Approximate values from a learned model for real and hypothetical materials (not simulated directly):

formula; space group; system; theory; remark; result
Cd3Zn7Cl16; P-1, triclinic; -; ML-r2SCAN+rVV10; -; average electron effective mass 0.6 m_e
Ta9VO25; I-4, tetragonal; -; ML-G0W0 with spin-orbit coupling; -; estimated VBM–CBM gap 4.3 eV
InGaP2(001) [zincblende (100)]/Li3P(0001); -; -; ML-r2SCAN+rVV10 with HSE06 band edges; -; valence band offset of the film with respect to the substrate 0.1 eV
HfAl3/GaN(10-10); -; -; ML-r2SCAN with HSE06 band edges; this method failed a lab check; n-type SBH 0.6 eV
SrB2O4; Ama2; -; ML-HSE; -; ε_∞ 2.8
RbCuTe(10-11) surface; R-3, rhombohedral; -; ML-r²SCAN; -; valence band maximum below the vacuum level 3.3 eV
PdTiO4; C2/m; O vacancy; ML-HSE; further charges may be stable; (+/0) thermodynamic transition level above the valence band edge 1.6 eV
KTaO3–AgTa0.5Nb0.5O3 heterointerface grown on BaTiO3(001); -; -; an ML model of a dielectric-dependent hybrid+SOC; this method failed a lab check; conduction band offset of the second layer with respect to the first layer -0.3 eV
La3Mg14Nb7Bi7N2; P3m1, trigonal; V_Nb[0] defect, niobium-rich environment; ML-r²SCAN; -; energy of formation 1.1 eV
Sr2CoTeO6; P-1; -; ML-r2SCAN+U; -; average electron effective mass 0.5 m_e
ZrGeSi(111) surface; I41/amd, tetragonal; -; ML-r²SCAN; -; WF 4.4 eV
GaPSb (62.5% Sb)–Al0.1875Ga0.8125As0.5625Sb0.4375 heterointerface grown on InP(001); -; -; ML-HSE06+SOC; this method failed a lab check; valence band offset of the first layer with respect to the second layer 0.1 eV
Sn3GeO5; C2/m, monoclinic; -; ML-r²SCAN; -; formation enthalpy -1.5 eV atom⁻¹
Li2SrGeS4; I-4, tetragonal; -; ML-r²SCAN; -; bulk modulus 40 GPa
amorphous Co80Hf9B11; -; -; ML-r²SCAN; a learned potential made the glass; mass density ρ_m 9.6 g/cm³
glassy GaGeTeSe (atomic ratio Ga:Ge:Te:Se = 22:30:38:10); -; -; an ML model of a learned potential; -; ρ_mass 5.1 g/cm³
MoN(10-10) on top of V2O5(001); -; -; ML-r2SCAN+rVV10 with HSE06 band edges; this method failed a lab check; n-type SBH 0.3 eV
Si2TeO7; Pa-3, cubic; -; ML-HSE; -; estimated VBM–CBM gap 4.9 eV
Li3N(10-10)/Ag3PS4(010) interface; -; -; ML-r2SCAN+rVV10; this method failed a lab check; ideal work of separation 0.8 J/m2
BaAuSi; P213, cubic; -; ML-r²SCAN; -; mean linear CTE at room temperature 11 ppm/K
As(0001) contact to GaS monolayer; -; -; ML-r2SCAN+rVV10 with HSE06 band edges; this method failed a lab check; n-type SBH 0.8 eV
PdSn3O8; R-3m, rhombohedral; -; ML-r2SCAN+U; -; formation enthalpy -1.4 eV atom⁻¹
In3SnBi; P21/m, monoclinic; -; ML-r2SCAN+rVV10; -; plasma frequency ω_p 5.7 eV
germanium(IV) sulfide; P63mc, hexagonal; V_S[0] defect, sulfur-rich environment; ML-r²SCAN; -; energy of formation 1.2 eV